Surrogate-model predictions for real and hypothetical materials (not calculations):

At the ML-DFT (r2SCAN) level, Si$_{29.1}$Al$_{6.3}$Ti$_{1.5}$O$_{48.7}$N$_{14.5}$ glass (remark: a learned potential made the glass) shows a ΔE$_{form}$ of -2.44 eV/atom.

According to ML-r²SCAN+D3, SiSe glass (atomic ratio Si:Se = 12:88) (remark: a learned potential made the glass) has a ΔE$_{form}$ of -0.08 eV/atom.

According to ML-DFT (r2SCAN), Ti$_{21.8}$Si$_{9.6}$Ta$_{1.7}$O$_{66.9}$ glass (remark: a learned potential made the glass) has a ΔE$_{form}$ of -2.89 eV/atom.

At the ML-DFT (r2SCAN) level, Mg$_{20.6}$Sr$_{17}$Si$_{8.3}$O$_{54.1}$ glass (remark: a learned potential made the glass) shows a ΔE$_{form}$ of -3.01 eV/atom.

At the ML-r²SCAN+D3 level, amorphous silicon-antimony-tellurium (47 at.% Si, 8 at.% Sb and 45 at.% Te) (remark: a learned potential made the glass) shows a ΔE$_{form}$ of 0.03 eV/atom.

According to ML-r²SCAN+D3, AsSbS glass (atomic ratio As:Sb:S = 11:17:72) (remark: a learned potential made the glass) has a ΔE$_{form}$ of -0.06 eV/atom.

According to ML-DFT (r2SCAN), amorphous Si88Ta12 oxynitride with 5% N (remark: a learned potential made the glass) has a ΔE$_{form}$ of -2.79 eV/atom.

At the ML-r²SCAN+D3 level, SiAsTe glass (atomic ratio Si:As:Te = 29:14:57) (remark: a learned potential made the glass) shows a ΔE$_{form}$ of 0.05 eV/atom.

According to ML-DFT (r2SCAN), amorphous As84Sr16 oxide (remark: a learned potential made the glass) has a ΔE$_{form}$ of -1.99 eV/atom.

According to ML-r²SCAN+D3, GaSiSe glass (atomic ratio Ga:Si:Se = 17:13:70) (remark: a learned potential made the glass) has a ΔE$_{form}$ of -0.37 eV/atom.

At the ML-DFT (r2SCAN) level, amorphous Ga80Mg20 oxide (remark: a learned potential made the glass) shows a ΔE$_{form}$ of -2.34 eV/atom.

At the ML-DFT (r2SCAN) level, amorphous Si66Sc34 oxide (remark: a learned potential made the glass) shows a ΔE$_{form}$ of -3.14 eV/atom.

At the ML-DFT (r2SCAN) level, amorphous Si62Sc25Ta13 oxide (remark: a learned potential made the glass) shows a ΔE$_{form}$ of -3.08 eV/atom.

According to ML-DFT (r2SCAN), amorphous Sb67Nb31Mg2 oxide (remark: a learned potential made the glass) has a ΔE$_{form}$ of -2.02 eV/atom.

At the ML-DFT (r2SCAN) level, Si$_{24.6}$Y$_{10.5}$O$_{64.9}$ glass (remark: a learned potential made the glass) shows a ΔE$_{form}$ of -3.17 eV/atom.

At the ML-r²SCAN+D3 level, GeSe glass (atomic ratio Ge:Se = 52:48) (remark: a learned potential made the glass) shows a ΔE$_{form}$ of -0.11 eV/atom.

At the ML-r²SCAN+D3 level, GeSiSeS glass (atomic ratio Ge:Si:Se:S = 12:24:36:28) (remark: a learned potential made the glass) shows a ΔE$_{form}$ of -0.40 eV/atom.

At the ML-DFT (r2SCAN) level, Si$_{27.2}$Y$_{6.2}$Ti$_{3.3}$O$_{49.4}$N$_{13.9}$ glass (remark: a learned potential made the glass) shows a ΔE$_{form}$ of -2.62 eV/atom.

According to ML-DFT (r2SCAN), amorphous Al70Si22Sr8 oxide (remark: a learned potential made the glass) has a ΔE$_{form}$ of -3.11 eV/atom.

At the ML-r²SCAN+D3 level, SbSeS glass (atomic ratio Sb:Se:S = 18:68:14) (remark: a learned potential made the glass) shows a ΔE$_{form}$ of 0.00 eV/atom.

According to ML-r²SCAN+D3, GaSe glass (atomic ratio Ga:Se = 29:71) (remark: a learned potential made the glass) has a ΔE$_{form}$ of -0.37 eV/atom.

According to ML-DFT (r2SCAN), amorphous Si84Cr16 oxynitride with 40% N (remark: a learned potential made the glass) has a ΔE$_{form}$ of -2.02 eV/atom.

According to ML-DFT (r2SCAN), amorphous Se oxynitride with 36% N (remark: a learned potential made the glass) has a ΔE$_{form}$ of -0.98 eV/atom.

According to ML-DFT (r2SCAN), amorphous Ti50As50 oxynitride with 22% N (remark: a learned potential made the glass) has a ΔE$_{form}$ of -1.99 eV/atom.

At the ML-r²SCAN+D3 level, amorphous Sb26Ge27Se24Te23 (remark: a learned potential made the glass) shows a ΔE$_{form}$ of -0.02 eV/atom.

According to ML-DFT (r2SCAN), amorphous Si70Ta21Ti9 oxide (remark: a learned potential made the glass) has a ΔE$_{form}$ of -2.94 eV/atom.

At the ML-r²SCAN+D3 level, GeSbS glass (atomic ratio Ge:Sb:S = 53:11:36) (remark: a learned potential made the glass) shows a ΔE$_{form}$ of -0.07 eV/atom.

According to ML-DFT (r2SCAN), Si$_{25.4}$Al$_{13.7}$O$_{40.2}$N$_{20.7}$ glass (remark: a learned potential made the glass) has a ΔE$_{form}$ of -2.26 eV/atom.

At the ML-r²SCAN+D3 level, GeAsTeSe glass (atomic ratio Ge:As:Te:Se = 29:29:13:29) (remark: a learned potential made the glass) shows a ΔE$_{form}$ of -0.01 eV/atom.

At the ML-DFT (r2SCAN) level, Si$_{26.9}$La$_{10}$Sc$_{1.5}$O$_{42.5}$N$_{19.1}$ glass (remark: a learned potential made the glass) shows a ΔE$_{form}$ of -2.54 eV/atom.

At the ML-DFT (r2SCAN) level, Si$_{13.8}$La$_{13.8}$Sc$_{9.7}$O$_{62.8}$ glass (remark: a learned potential made the glass) shows a ΔE$_{form}$ of -3.46 eV/atom.

At the ML-DFT (r2SCAN) level, amorphous Ta61Sc23Si16 oxide (remark: a learned potential made the glass) shows a ΔE$_{form}$ of -3.06 eV/atom.